| compound | space group | functional | ε2^inter(2 eV) |
|---|---|---|---|
| Sr4Nb4Te11 | P4/mmm | ML-r²SCAN | 7 |